Surrogate-model predictions

- Rh in Fm-3m, F migration by the vacancy mechanism, fcc, on Rh's site, paired with a vacancy of Rh: surrogate r²SCAN migration barrier 1.02 eV
- yttrium aluminium garnet in Ia-3d, arsenic interstitial migration, garnet, 1- charge state: ML-estimated HSE06 migration barrier 0.71 eV
- carbon in Fd-3m, niobium interstitial migration, diamond-cubic, neutral charge state: estimated r²SCAN migration barrier 2.92 eV
- BAs in F-43m, Mn migration by the vacancy mechanism, zinc-blende, on B's site, paired with a vacancy of B, charge +1: ML-estimated HSE06 migration barrier 4.02 eV
- zirconium(IV) silicate in I4<sub>1</sub>/amd, tin interstitial migration, zircon-type, neutral charge state: estimated r²SCAN migration barrier 0.48 eV
- carborundum in P6<sub>3</sub>mc, migration of the Ca<sub>Si</sub>–V<sub>Si</sub> pair, 4H, 2+ charge state: ML-estimated r²SCAN migration barrier 4.79 eV
- CdTe in F-43m, W migration by the interstitial mechanism, zinc-blende, charge +2: surrogate HSE06 migration barrier 1.11 eV
- SnO in P4/nmm, Pt migration by the interstitial mechanism, tetragonal, charge 0: ML-r²SCAN migration barrier 0.81 eV
- SnO2 in P42/mnm, Br migration by the interstitial mechanism, rutile, charge +1: surrogate HSE06 migration barrier 0.55 eV
- hafnium(IV) oxide in P2<sub>1</sub>/c, ruthenium interstitial migration, monoclinic, 3+ charge state: estimated HSE06 migration barrier 3.36 eV
- titanium(IV) oxide in P4<sub>2</sub>/mnm, migration of the As<sub>O</sub>–V<sub>O</sub> pair, rutile, 1- charge state: ML-r²SCAN migration barrier 2.58 eV
- aluminium arsenide, nickel interstitial migration, 1+ charge state: estimated r²SCAN migration barrier 0.35 eV
- ZrO2 in P42/nmc, S migration by the interstitial mechanism, tetragonal, charge +2: estimated r²SCAN migration barrier 1.51 eV
- lanthanum aluminium oxide in R-3c, gallium interstitial migration, rhombohedral, 3+ charge state: ML-r²SCAN migration barrier 0.93 eV
- tantalum(III) nitride in P-6m2, migration of the Y<sub>Ta</sub>–V<sub>Ta</sub> pair, WC-type: surrogate r²SCAN migration barrier 3.97 eV
- Si3N4 in P63/m, Ge migration by the interstitial mechanism, β-phase, charge +1: surrogate r²SCAN migration barrier 0.25 eV
- aluminum(III) oxide in R-3c, palladium interstitial migration, corundum, 3+ charge state: ML-r²SCAN migration barrier 3.26 eV
- CaF2 in Fm-3m, Mo migration by the interstitial mechanism, fluorite-type, charge +3: ML-predicted r²SCAN migration barrier 2.2 eV
- Si2N2O in Cmc21, P migration by the interstitial mechanism, orthorhombic, charge +5: ML-estimated HSE06 migration barrier 2.01 eV
- zinc telluride, migration of the S<sub>Te</sub>–V<sub>Te</sub> pair, neutral charge state: ML-estimated r²SCAN migration barrier 1.93 eV
- zinc monosulfide in F-43m, migration of the As<sub>S</sub>–V<sub>S</sub> pair, zinc-blende, 1+ charge state: estimated r²SCAN migration barrier 1.87 eV
- yttrium sesquioxide in Ia-3, sulfur interstitial migration, bixbyite, 2+ charge state: ML-estimated r²SCAN migration barrier 1.77 eV
- GaAs in F-43m, Sn migration by the interstitial mechanism, zinc-blende, charge +4: estimated HSE06 migration barrier 1.92 eV
- Si in Fd-3m, W migration by the interstitial mechanism, diamond-cubic, charge +1: ML-HSE06 migration barrier 1.88 eV
- scandium sesquioxide in Ia-3, migration of the Hf<sub>Sc</sub>–V<sub>Sc</sub> pair, bixbyite, 2- charge state: ML-r²SCAN migration barrier 3.22 eV
- GaN in P63mc, Nb migration by the vacancy mechanism, wurtzite, on Ga's site, paired with a vacancy of Ga, charge -1: estimated r²SCAN migration barrier 2.57 eV
- iridium, migration of the In<sub>Ir</sub>–V<sub>Ir</sub> pair: ML-r²SCAN migration barrier 2.65 eV
- lanthanum sesquioxide in P-3m1, migration of the Cl<sub>O</sub>–V<sub>O</sub> pair, hexagonal, 3+ charge state: surrogate r²SCAN migration barrier 1.38 eV
- lithium metatantalate in R3c, vanadium interstitial migration, rhombohedral, 2+ charge state: estimated r²SCAN migration barrier 2.14 eV
- indium monophosphide, migration of the Cl<sub>P</sub>–V<sub>P</sub> pair, 1+ charge state: ML-r²SCAN migration barrier 2.17 eV
- diindium trioxide in Ia-3, tantalum interstitial migration, bixbyite, 3+ charge state: ML-predicted r²SCAN migration barrier 1.89 eV
- copper, migration of the Cr<sub>Cu</sub>–V<sub>Cu</sub> pair: ML-r²SCAN migration barrier 0.78 eV